## cubic spinel Fe2CaO4(311), from the bulk band edges
ML-r²SCAN+U results
valence band maximum below the vacuum level: 5.19 eV